# Output of a DFT surrogate for real and hypothetical materials

Q: What does ML-r2SCAN+rVV10 give for Ge37Sn14Te32Si17 glass (remark: a learned potential made the glass)?
A: The mass density ρ_m is 5.23 g/cm^3.

Q: What does ML-r2SCAN give for the (211) facet of CaAu2Pb (space group No. 225)?
A: The WF is 3.59 eV.